Estimates for ideal, clean interfaces

crystal; method; remark; result
Re(0001) on MgO(001) (rock salt structure); surrogate r2SCAN+rVV10; this method failed a lab check: a work of adhesion's change between two substrates; interface separation energy 0.9 J/m2
P6_3/mmc Cd(0001)/P6_3/mmc Pt2Si3(0001) stack; surrogate r2SCAN+rVV10; -; work of separation per unit area 1.7 J/m2
R-3m Ti5Al2C3(0001) on Immm Ti3B4(001); surrogate r2SCAN+rVV10; -; work of separation per unit area 3 J/m2
Pmmn CuTe(001)/P4/nmm NaMgAs(001) stack; surrogate r2SCAN+rVV10; this method failed a lab check: work of separation; work of separation per unit area 0.3 J/m2
Au(111)/TiAl-terminated Ti3AlC(001) stack; surrogate r2SCAN+rVV10; this method has passed no lab check, and failed one on pairs that react; interface separation energy 3 J/m2
Fm-3m GeTe(111)/I4/mmm Rb2HgO2(101) stack; surrogate r2SCAN+rVV10; -; work of separation per unit area 0.8 J/m2
Fm-3m Ir(100)/Fm-3m BaO(100) stack; surrogate r2SCAN+rVV10; this method failed a lab check: work of separation; work of separation per unit area 1.3 J/m2
P4/mmm TiAl(110)/Fm-3m Li2Se(110) stack; surrogate r2SCAN+rVV10; this method failed a lab check: work of separation; work of separation per unit area 1.1 J/m2
P6/mmm YSi2(10-11) on Pm-3m SrHg(100); surrogate r2SCAN+rVV10; -; work of separation per unit area 1.5 J/m2
P6_3/mmc ZrNi3(0001)/F-43m CdTe(111)B stack; surrogate r2SCAN+rVV10; this method failed a lab check: work of separation; work of separation per unit area 1.9 J/m2
P31c Si3N4(10-10)/P6_3/mmc LiO(11-20) stack; surrogate r2SCAN+rVV10; -; work of separation per unit area 3.3 J/m2
Fm-3m Ca(110)/F-43m SiC(110) stack; surrogate r2SCAN+rVV10; this method failed a lab check: work of separation; work of separation per unit area 2.1 J/m2
R-3m PdCoO2(0001) on I4/mcm SrS2(112); surrogate r2SCAN+rVV10; this method failed a lab check: work of separation; work of separation per unit area 2.3 J/m2
P6_3/mmc Lu(10-10)/R3m Sb2TeSe2(0001) stack; surrogate r2SCAN+rVV10; this method failed a lab check: work of separation; work of separation per unit area 2.4 J/m2
Pm-3m TiRu(110) on P63/mmc C(0001); surrogate r2SCAN+rVV10; -; work of separation per unit area 1.2 J/m2
P-6m2 ZrTe(10-10) on P4/mmm BaNb7O9(001); surrogate r2SCAN+rVV10; -; work of separation per unit area 0.8 J/m2
Pm-3m HoRh(110) on C2/m In2Ge2O7(010); surrogate r2SCAN+rVV10; this method failed a lab check: work of separation; work of separation per unit area 3 J/m2
Fm-3m LaS(100)/I4/mmm Na4OI2(001) stack; surrogate r2SCAN+rVV10; this method failed a lab check: work of separation; work of separation per unit area 0.3 J/m2
R-3m Ba3Nb2O8(0001)/I4_1/a CaWO4(001) stack; surrogate r2SCAN+rVV10; -; work of separation per unit area 0.5 J/m2
P4/mbm Ta3B2(110) on P4/mbm Mo3B2(110); surrogate r2SCAN+rVV10; -; work of separation per unit area 7.7 J/m2
I41md NbAs(101) on P6/mmm AlB2(0001); surrogate r2SCAN+rVV10; -; work of separation per unit area 2.8 J/m2
P2_1/c MoO2(100)/P6_3/mmc Hf(10-11) stack; surrogate r2SCAN+rVV10; -; work of separation per unit area 3.5 J/m2
P6/mmm SrAg5(0001)/Pm-3m YB6(111) stack; surrogate r2SCAN+rVV10; -; work of separation per unit area 1.6 J/m2
Pnma Sn2S3(001)/P-3m1 Tm2O2S(01-11) stack; surrogate r2SCAN+rVV10; -; work of separation per unit area 0.4 J/m2
Pnma CoB(001)/R-3m Ba3Nb2O8(01-12) stack; surrogate r2SCAN+rVV10; this method failed a lab check: work of separation; work of separation per unit area 1 J/m2
Fm-3m ThN(100)/C2/m Sc2Si2O7(110) stack; surrogate r2SCAN+rVV10; this method failed a lab check: work of separation; work of separation per unit area 1.4 J/m2
Pna2_1 ZnCl2(010)/I4/mmm Sr2TiO4(001) stack; surrogate r2SCAN+rVV10; -; work of separation per unit area 0.8 J/m2
Pm-3m FeCo(110)/Fm-3m Al(100) stack; surrogate r2SCAN+rVV10; -; work of separation per unit area 4.1 J/m2
Pm-3m CoAl(110)/Fm-3m CaF2(111) stack; surrogate r2SCAN+rVV10; this method failed a lab check: work of separation; work of separation per unit area 0.4 J/m2
Cmcm ZrTe5(010) on P63mc PbI2(0001); surrogate r2SCAN+rVV10; this method failed a lab check: work of separation; work of separation per unit area 0.2 J/m2
P-6m2 MoP(10-10)/Fm-3m LaTe(100) stack; surrogate r2SCAN+rVV10; -; work of separation per unit area 2.5 J/m2
I4/mmm Pt2Si(100)/Cmc2_1 BaZnF4(010) stack; surrogate r2SCAN+rVV10; this method failed a lab check: work of separation; work of separation per unit area 0.5 J/m2